Predictions of a model fitted to DFT for real and hypothetical materials

ML-r²SCAN+rVV10 run on C6H8ClN3O5 (space group P-1, #2), for T = 300 K finished: phonon thermal conductivity of the isotopically pure crystal = 1.51 W/mK
ML-r²SCAN+rVV10 run on Bi3GaCs6 (space group P2_1/m, #11) finished: average LTC at 300 K excluding isotope scattering, from r2SCAN Boltzmann transport calculations = 0.308 W/mK
ML-r²SCAN+rVV10 run on Mg2ZnTe3 (space group Cc) finished: average LTC at 300 K excluding isotope scattering, from r2SCAN Boltzmann transport calculations = 10.4 W/mK
ML-r²SCAN+rVV10 run on Be2Ge (space group Fm-3m, #225) finished: average LTC at 300 K excluding isotope scattering, from r2SCAN Boltzmann transport calculations = 43 W/mK
ML-DFT (r2SCAN) run on SmNaS2 (space group R-3m, #166) finished: average LTC at 300 K excluding isotope scattering, from r2SCAN Boltzmann transport calculations = 3.6 W/mK
ML-DFT (r2SCAN) run on Nb3ZrCaSr2RbO13 (space group P4/mbm, #127), for T = 300 K finished: phonon thermal conductivity of the isotopically pure crystal = 2.94 W/mK
ML-DFT (r2SCAN) run on CuAuGaAlTe4 (space group I-4), temperature: 300 finished: average LTC at 300 K excluding isotope scattering, from r2SCAN Boltzmann transport calculations = 1.16 W/mK
ML-DFT (r2SCAN) run on Ag3TaS4 (space group P-43m) finished: average LTC at 300 K excluding isotope scattering, from r2SCAN Boltzmann transport calculations = 1.90 W/mK
ML-r²SCAN+rVV10 run on ZnRb2GeTe4 (space group Cc, #9) finished: average LTC at 300 K excluding isotope scattering, from r2SCAN Boltzmann transport calculations = 0.38 W/mK
ML-r²SCAN+U run on CaCoTi2O6 (space group P1), at 300 K finished: phonon thermal conductivity of the isotopically pure crystal = 5.3 W/mK
ML-r²SCAN+rVV10 run on Ag2Ga2Te3Se (space group C2) finished: average LTC at 300 K excluding isotope scattering, from r2SCAN Boltzmann transport calculations = 1.00 W/mK
ML-r²SCAN+rVV10 run on AsGeS (space group R-3m, #166), for T = 300 K finished: phonon thermal conductivity of the isotopically pure crystal = 13.9 W/mK
ML-DFT (r2SCAN) run on Ge2Te3 (space group R-3) finished: average LTC at 300 K excluding isotope scattering, from r2SCAN Boltzmann transport calculations = 0.58 W/mK
ML-r²SCAN+rVV10 run on PbRbCsS3 (space group P-1, #2), temperature: 300 finished: average LTC at 300 K excluding isotope scattering, from r2SCAN Boltzmann transport calculations = 0.41 W/mK
ML-DFT (r2SCAN) run on IrAgO2 (space group R-3m, #166) finished: average LTC at 300 K excluding isotope scattering, from r2SCAN Boltzmann transport calculations = 59 W/mK
ML-DFT (r2SCAN) run on In4AlSbSe8 (space group P-1, #2), for T = 300 K finished: phonon thermal conductivity of the isotopically pure crystal = 0.67 W/mK